Surrogate-model predictions for possibly hypothetical materials:

We ran ML-r2SCAN+rVV10 on an AuBr(001) (P4_2/ncm)/ThO2(110) (Fm-3m) junction, lattice match 3 (remark: this method failed a lab check) and found that its ideal work of separation (W_sep) is 0.34 J/m^2.

When a ZrCoBi(110) (F-43m)/BaTiO3(210) (P4mm) junction is calculated with ML-r2SCAN+rVV10 (remark: this method failed a lab check), the ideal work of separation (W_sep) is 1.66 J/m^2.

When R-3m KLaS2(0001) on I4mm BaSrTi2O6(100) [perovskite (110)] is calculated with ML-r2SCAN+rVV10 (remark: this method failed a lab check), the ideal work of separation (W_sep) is 0.32 J/m^2.

When a SrCu2O2(100) (I4_1/amd)/As2SO6(001) (P2_12_12) junction is calculated with ML-r2SCAN+rVV10 (remark: this method failed a lab check), the ideal work of separation (W_sep) is 0.60 J/m^2.